Neural-network predictions for possibly hypothetical materials.

Li2CaPuF8 [C2] by ML-DFT-HSE06 => predicted lowest direct bandgap including spin-orbit interaction 3.88 eV
BaAu2SiTe4 [I222] by ML-DFT-HSE06 => predicted lowest direct bandgap including spin-orbit interaction 0.48 eV
Dy2HfO5 [Cmcm] by ML-DFT-r2SCAN (remark: 4f levels left out) => predicted lowest direct bandgap including spin-orbit interaction 4.78 eV
Rb6SrBr8 [P4/nmm] by ML-DFT-HSE06 => predicted lowest direct bandgap including spin-orbit interaction 5.29 eV
C14H19NO [P21] by ML-DFT-HSE06 => predicted lowest direct bandgap including spin-orbit interaction 5.12 eV
ReGe4B4Pb2O14 [P1] by ML-DFT-HSE06 => predicted lowest direct bandgap including spin-orbit interaction 2.45 eV
LaAuPb [F-43m] by ML-DFT-HSE06 => predicted lowest direct bandgap including spin-orbit interaction 0.37 eV
CdAgBiCl6 [P-31c] by ML-r²SCAN+rVV10 => predicted lowest direct bandgap including spin-orbit interaction 2.42 eV
B5H5CoIN3O [C2/c] by ML-r²SCAN+rVV10 => predicted lowest direct bandgap including spin-orbit interaction 1.48 eV
Rb8As2Te [Immm] by ML-r²SCAN+rVV10 => predicted lowest direct bandgap including spin-orbit interaction 0.63 eV
Sb2(SeO3)2(SeO4) [C2/c] by ML-GW (G0W0@r²SCAN) => predicted lowest direct bandgap including spin-orbit interaction 5.89 eV
MgZn3Se4 [P-43m] by ML-DFT-HSE06 => predicted lowest direct bandgap including spin-orbit interaction 2.47 eV